At the ML-HSE06 level, a substitutional Cl impurity at the S site (ClS) in BaAl₂S₆ (barium aluminum sulfide) (Cmce, #64) (remark: further charges may be stable) shows a (+/0) charge transition level above the VBM of 1.4 eV.

At the ML-HSE06 level, a substitutional Pt impurity at the Zn site (PtZn) in Mg₅ZnO₆ (magnesium zinc oxide) (C2/m, #12) (remark: further charges may be stable) shows a (+/0) charge transition level above the VBM of 3.1 eV.

At the ML-r2SCAN with HSE06 band edges level, Cu on O's site in Ag4SiO4 (P42/n) (remark: further charges may be stable) shows a (+/0) charge transition level above the VBM of 1.1 eV.

According to ML-HSE06, F on O's site in BaSrDy18W3O40 (R-3m) (remark: further charges may be stable; 4f levels left out) has a (+/0) charge transition level above the VBM of 2.0 eV.

At the ML-HSE06 level, a substitutional Br impurity at the S site (BrS) in WS₂ (tungsten sulfide) (P6₃/mmc, #194) (remark: further charges may be stable) shows a (+/0) charge transition level above the VBM of 1.2 eV.

According to ML-HSE06, a vacant S site (VS) in Ag₂HfS₃ (silver hafnium sulfide) (Cmce, #64) (remark: further charges may be stable) has a (+/0) charge transition level above the VBM of 0.8 eV.

According to ML-HSE06, a vacant vanadium site (Va_V) in Zr₂V₆Cu₃C₂O₂₆ (C2/m, #12) (remark: further charges may be stable) has a (+/0) charge transition level above the VBM of 1.0 eV.

According to ML-HSE06, a substitutional Al impurity at the Zn site (AlZn) in ZnCaGe₂N₄ (I4̄, #82) (remark: further charges may be stable) has a (+/0) charge transition level above the VBM of 3.4 eV.